Crystal	Functional	Remark	Electron barrier [eV]
monolayer HfSe$_2$/IrTe$_2$	ML-r2SCAN+rVV10 with HSE06 band edges	this method failed a lab check	0.30
monolayer Bi2Te3 on Bi(0001)	ML-r2SCAN+rVV10 with HSE06 band edges	this method failed a lab check	-0.73
monolayer SnSe$_2$/Mo (100)	ML-r2SCAN+rVV10 with HSE06 band edges	this method failed a lab check	0.29
monolayer SnSe$_2$/TaSe$_2$	ML-r2SCAN+rVV10 with HSE06 band edges	this method failed a lab check	0.52